Estimates for ideal, clean interfaces

ML-predicted r2SCAN+rVV10 predicts that P6<sub>3</sub>/mmc Zr<sub>2</sub>InN(0001) on top of P4<sub>2</sub>/mnm IrO<sub>2</sub>(101) has an interface separation energy of 6.27 J/m^2.
ML-predicted r2SCAN+rVV10 gives P-3m1 SrMg2Sb2(0001) on P6322 BaAl2O4(0001) an interface separation energy of 1.56 J/m^2.
ML-predicted r2SCAN+rVV10 predicts that I-42d CuAlTe<sub>2</sub>(110) on top of Fd-3m Si(111) has an interface separation energy of 1.59 J/m^2.
ML-predicted r2SCAN+rVV10 gives Pnnm Pd<sub>2</sub>B(010) on top of Fm-3m YH<sub>2</sub>(111) an interface separation energy of 2.25 J/m^2.
ML-predicted r2SCAN+rVV10 gives Fm-3m CoSi<sub>2</sub>(111) on top of P2<sub>1</sub>3 CoSi(111) an interface separation energy of 4.73 J/m^2.
ML-predicted r2SCAN+rVV10 gives Fd-3m Lu<sub>2</sub>Sn<sub>2</sub>O<sub>7</sub>(110) on top of F-43m CdSe(110) an interface separation energy of 0.65 J/m^2.
ML-predicted r2SCAN+rVV10 predicts that Fd-3m Bi2Ru2O7(100) on Cmcm Gd3NbO7(010) (remark: this method failed a lab check: work of separation) has an interface separation energy of 1.79 J/m^2.
ML-predicted r2SCAN+rVV10 gives Fm-3m Cu(111) on top of Fd-3m PrPt<sub>2</sub>(100) an interface separation energy of 2.86 J/m^2.